Surrogate-model predictions

zinc-blende GaAs, complex formed by Ga-site Cu and Ga-site Li | estimated HSE06 (remark: shallow levels aren't counted) | acceptor level (0/−1) above Ev: 0.2 eV